Estimates from a network trained on simulations for materials that may not exist (not simulated directly):

[ML-r2SCAN+rVV10 shifted to the HSE06 gap] triclinic C₂₀H₁₄Br₂O₂ in P-1: direct absorption coefficient at 589 nm = 0.0 per μm
[ML-r²SCAN] tetragonal IrNi₂Ge in P4/mmm: volume per atom = 12.2 Å3/atom